Crystal, Space group, System, Theory, Remark, Result
AgYI4, I41/a, -, ML-r2SCAN, -, ε∞ 4.67
triclinic La12Ga20O47Se(11-1) slab, P1, -, ML-r2SCAN, -, surface energy γ 1.13 J/m^2
monoclinic Co7Sb2O12, C2, -, ML-HSE06, -, estimated E_gap 2.21 eV
rhombohedral SmSI(0001)/cubic ZnSe(110) interface, -, -, ML-r2SCAN+rVV10, this method failed a lab check, ideal work of separation (W_sep) 0.17 J/m^2
"melt-quenched amorphous AlBaBOxNy (Al:Ba:B = 74:20:6, O:N = 40:60)", -, -, ML-r2SCAN, a learned potential made the glass, zero-frequency dielectric constant 11.0
monoclinic Na3AgPd4Br20, C2/c, -, ML-r2SCAN+rVV10, -, conduction-band effective mass 1.66 m₀
triclinic Cs4Ti4SnBi4O20, P1, -, ML-r2SCAN+rVV10, -, estimated E_gap 1.80 eV
bilayer HgCdAsBr, -, -, ML-r2SCAN+rVV10, this method failed a lab check, work of adhesion (Wad) 0.356 J/m^2
tetragonal Ba2YAu3Bi4, P-4m2, -, ML-r2SCAN+rVV10, -, plasma frequency ωp 3.63 eV
monoclinic TaS4(11-1) slab, C2/c, from the bulk band edges, ML-r2SCAN+rVV10, -, IP 4.69 eV
HfO2/WZr interface, -, -, ML-r2SCAN, a learned potential made the glass, unrelaxed work of adhesion 3.34 J/m^2
trigonal Fr2KSn3Po(CO3)2F3, P3m1, -, ML-r2SCAN, -, E_form -1.85 eV/atom
monoclinic SrMg3Cu(10-2) slab, P21/m, -, ML-r2SCAN, -, WF 2.96 eV
tetragonal TcPdIn2(111) slab, P4/mmm, -, ML-r2SCAN, -, WF 4.53 eV
amorphous Si52Sr33Ti8Al7 oxide, -, -, ML-r2SCAN, a learned potential made the glass, formation energy -3.12 eV/atom
cubic MnNi, Pm-3m, "Mn and Ni on each other's sites, charge: 0", ML-r2SCAN, -, formation energy of a close antisite pair 1.53 eV